Estimates, from a fitted model

Columns: ML-estimated volume per atom [Å³]; ML-estimated formation energy [eV/atom]; ML-estimated Debye temperature Θ_D [K]
C6H2O2BrICl2 | 17.0 -0.20 176
SrIr2Ge | 20 -0.46 211
Pt2N2O2F [Pbca, #61] | 13.1 -0.30 243
H12AgB4N | 9.3 -0.08 274
Lu2CuTe2W2O14 | 13.1 -2.21 317
CClF3 | 16.9 -1.38 178
Ag2GaBS4 | 18.7 -0.52 272
CaCu1.7Pd0.05P2 | 16.2 -0.69 347
FeS4V | 17.6 -0.72 353
Cu0.8Ga0.2 [Fm-3m] | 12.3 -0.08 322
TiH9N7Cl2 | 10.5 -0.28 314
TbLaI4 | 37 -1.56 131
CaNdGe [P213] | 28 -0.77 267
SrH7Rb2PO8 | 12.2 -1.81 308
TaMnTe2 | 24 -0.42 161
CuSi2H6O8 | 9.4 -1.76 489
Al2Fe4O9 | 10.1 -2.29 665
KEuW2O9 | 13.7 -2.63 311
Na2Be2PbF8 | 12.1 -3.08 332
SrGaB4H3O10 | 9.7 -2.36 474
AgGe2BiO6 | 14.1 -1.45 301
AlTa2NO5 | 10.9 -2.82 526
CrPd2O4 | 11.8 -1.25 367
RbNaCu3S3O13 | 12.9 -1.55 369
Na3Hf4F19 | 14.7 -3.83 282
CeAsPd3 | 18.2 -0.92 214
Yb4VBr6 | 29 -1.88 162
KCdCl8Ru2C4O18 | 18.4 -0.84 192
La5AgS8 | 24 -2.21 279
KSr3IrO6 | 15.0 -2.34 340
Li8Mn6Si7O24 | 10.8 -2.74 591
Mn2ZnP2H2S9 | 20 -0.60 270